# Estimates from a network trained on simulations for possibly hypothetical materials

[ML-r²SCAN+rVV10] BiOSe (No. 12): first-moment Debye temperature = 363 K
[ML-r²SCAN] Si4Pt15Pb (No. 123): ρ_0λ along the best axis = 24 ×10⁻¹⁶ Ω m²
[ML-HSE06] Ag3Na5S4 (No. 49), (010)-oriented surface, from the bulk band edges: electron affinity = 2.5 eV
[ML-r²SCAN] Mg2CoAg2 (Cmmm): interband part of Im ε(ω) at a photon energy of 1 eV = 34
[ML-r²SCAN with HSE06 band edges] Zn2MgTe3 (No. 9), vacancy on the Zn sublattice (VZn), in the growth regime where the defect forms most readily (remark: further charges may be stable): defect formation energy of the +2 charge state for E_F at the valence band edge = 1.9 eV
[ML-r²SCAN+U] Zn3RbF6 (No. 65): Fermi-surface rms average of v_F = 5.2 ×10⁵ m/s
[ML-r²SCAN] La3ZnFeN3 (P42/mmc): vib. free energy (600 K) = -123 meV per atom
[ML-r²SCAN+rVV10 shifted to the HSE06 gap] Sb3O3(BO3) (P21): predicted absorption onset energy minus bandgap = 0.17 eV